At the ML-r2SCAN+rVV10 level, hexagonal LaZn5(0001) grown on orthorhombic Ca2Ga2O5(010) (remark: this method failed a lab check) shows an interface separation energy of 1.8 J m⁻². At the ML-r2SCAN+rVV10 level, cubic GeTe(111) grown on trigonal La2O2Se(01-11) (remark: this method failed a lab check) shows an interface separation energy of 0.5 J m⁻². At the ML-r2SCAN+rVV10 level, hexagonal Hf(0001) grown on tetragonal SrCu2O2(100) (remark: this method failed a lab check) shows an interface separation energy of 2.8 J m⁻². According to ML-r2SCAN+rVV10, tetragonal TaTe4(110) grown on cubic Ni3Ge(110), coincidence cell 2 (remark: this method failed a lab check) has an interface separation energy of 2.3 J m⁻². At the ML-r2SCAN+rVV10 level, P3221 SiO2(01-11) on Pm-3m RbAu(110) (remark: this method failed a lab check) shows an interface separation energy of 1.3 J m⁻². At the ML-r2SCAN+rVV10 level, P-4m2 CdZnTe2(100) [zincblende (110)] on I-42m Cu2CdSnS4(001) (remark: this method failed a lab check) shows an interface separation energy of 0.3 J m⁻². At the ML-r2SCAN+rVV10 level, orthorhombic Ni2Si(101) grown on rhombohedral YOF(0001) (remark: this method failed a lab check) shows an interface separation energy of 0.5 J m⁻². At the ML-r2SCAN+rVV10 level, hexagonal TlInS2(0001) grown on 3C-Ag(111), coincidence cell 2 (remark: this method failed a lab check) shows an interface separation energy of 0.6 J m⁻². At the ML-r2SCAN+rVV10 level, Fm-3m YSb(100) on P-6m2 InSe(0001) (remark: this method failed a lab check) shows an interface separation energy of 0.3 J m⁻². At the ML-r2SCAN+rVV10 level, R-3 Mo3Te4(11-20) on Pm-3m SrTl(110) (remark: this method failed a lab check) shows an interface separation energy of 1.2 J m⁻². According to ML-r2SCAN+rVV10, cubic RuAl(111) grown on cubic Si(110) (remark: this method failed a lab check) has an interface separation energy of 4.9 J m⁻². According to ML-r2SCAN+rVV10, monoclinic Al2O3(100) grown on hexagonal TaB2(10-12) (remark: this method failed a lab check) has an interface separation energy of 1.4 J m⁻². According to ML-r2SCAN+rVV10, R-3m RbLaSe2(10-14) on Fd-3m LaPt2(100) (remark: this method failed a lab check) has an interface separation energy of 1.3 J m⁻². At the ML-r2SCAN+rVV10 level, tetragonal TiSb2(101) grown on cubic KMgF3(100) (remark: this method failed a lab check) shows an interface separation energy of 0.4 J m⁻². According to ML-r2SCAN+rVV10, Fm-3m TbTe(100) on Pmn21 Cu2HgSiS4(010) (remark: this method failed a lab check) has an interface separation energy of 1.0 J m⁻². According to ML-r2SCAN+rVV10, cubic RuS2(100) grown on rhombohedral RbErS2(10-11), coincidence cell 3 (remark: this method failed a lab check) has an interface separation energy of 0.6 J m⁻².